# A fitted model's guesses for possibly hypothetical materials

compound & space group & theory & result \\
\hline
monoclinic Ba$_2$Sr(VO)$_2$(PO$_4$)$_4$ & Pc & ML-r2SCAN & hole mass 12 m_e \\
monoclinic LiLaLuBiO$_6$ & P2$_1$ & ML-r2SCAN & hole mass 4 m_e \\
Na3NbTe2Se2 & C2/c & ML-r2SCAN+rVV10 & hole mass 1.1 m_e \\
WMoSeS3 & P3m1 & ML-r2SCAN+rVV10 & hole mass 0.9 m_e \\
hexagonal rubidium sulfide & P6$_3$/mmc & ML-r2SCAN+rVV10 & hole mass 1.7 m_e \\
triclinic GdLuScAlSe$_6$ & P1 & ML-r2SCAN+U & hole mass 0.8 m_e \\
orthorhombic KNbV$_2$O$_8$ & Pnma & ML-r2SCAN & hole mass 7 m_e \\
trigonal TlCaVCl$_6$ & P-31c & ML-r2SCAN+U+rVV10 & hole mass 2.8 m_e \\
rhombohedral KBe$_2$CrF$_8$ & R-3 & ML-r2SCAN+U & hole mass 28 m_e \\
Sr2Mn3SeClO9 & P-4 & ML-r2SCAN+U & hole mass 10 m_e \\
CaCuO(PO4) & P212121 & ML-r2SCAN & hole mass 6 m_e \\
monoclinic KInGe$_2$O$_6$ & C2/c & ML-r2SCAN & hole mass 5 m_e \\
triclinic K$_4$P$_4$O$_{12}$·2H$_2$O & P-1 & ML-r2SCAN & hole mass 26 m_e \\
half-Heusler ThPtSn & - & ML-r2SCAN & hole mass 0.5 m_e \\
tetragonal ordered K$_{0.5}$Rb$_{0.5}$H & P4/nmm & ML-r2SCAN & hole mass 1.6 m_e \\
tetragonal Rb$_3$Ge$_2$Cl$_7$ & I4/mmm & ML-r2SCAN+rVV10 & hole mass 0.18 m_e \\
monoclinic LiBi$_2$RuO$_6$ & P2$_1$/c & ML-r2SCAN & hole mass 1.7 m_e \\
triclinic Sr$_2$La$_3$Ga$_2$Cu$_3$O$_{11}$ & P-1 & ML-r2SCAN & hole mass 4 m_e \\
rhombohedral ZrNb$_2$CdP$_2$RuO$_{14}$ & R3m & ML-r2SCAN & hole mass 10 m_e \\
tetragonal ordered Ba$_{0.5}$Sr$_{0.5}$MgSi$_2$O$_6$ & I4$_1$/acd & ML-r2SCAN & hole mass 7 m_e \\
monoclinic CuGe$_2$Bi$_5$Se$_2$S$_{10}$ & C2/c & ML-r2SCAN+rVV10, averaged at 300 K & mean hole mass 1.8 mₑ \\
cubic CsMg$_4$B$_3$N$_6$ & P-43m & ML-r2SCAN & hole mass 2.9 m_e \\
monoclinic HgSb$_2$Se$_2$Cl$_2$ & C2/m & ML-r2SCAN+rVV10 & hole mass 0.4 m_e \\
trigonal AcAlNpO$_6$ & P312 & ML-r2SCAN & hole mass 19 m_e \\